Estimates, from a fitted model

Columns: ML-estimated Debye temperature [kelvins]; ML-estimated polycrystalline Young's modulus [gigapascals]; ML-estimated ΔH_f [eV per atom]
TlP: 201 62 0.00
MoDy2FeO6: 410 169 -2.86
Gd3PO8H3: 389 118 -2.86
Rh2Rb: 191 69 0.18
In5Ru3La2: 217 96 -0.41
MgHo6Si4Se18: 233 66 -1.41
AuPt: 209 139 0.03
Cu4GaCa: 309 104 -0.21
Ti3B0.6Ga0.4: 467 178 -0.38
Ru7Sc3: 328 169 -0.31
Pd2Fe2Nb6DyC6: 419 245 -0.51
K5Se3: 201 27.5 -1.27
YMn5.4Fe0.6Sn6: 310 113 -0.22
Pt4MnPB2: 239 159 -0.39
Ca2Li6P5: 501 95 -0.93
Cu4Cd2Pr [No. 139]: 256 94 -0.19
TcLa2: 142 40.6 -0.03
Co0.37Ni0.63 [No. 225]: 464 222 -0.03
PrNdSi3Pt: 347 148 -1.03
Ca2CuTe0.74W0.26O6: 471 164 -2.25
Ge3Ru5: 353 225 -0.20
ErAsTe0.85O0.15: 246 99 -1.42
Hf(Fe3Ge2)2: 367 172 -0.27
Sr3Rh4Ge4: 252 100 -0.76
In0.18Ga1.82O3: 526 207 -2.22
BePd0.7Au0.3: 347 167 -0.47
Mn4NiTm2Si2: 349 159 -0.52
GdCu3Ru4O12: 477 201 -1.38
InNbTiC [No. 194]: 462 238 -0.63
YbAgAu4: 178 93 -0.42
Na3Zn2SbO6: 477 136 -1.87
RuGdCe: 165 56 -0.34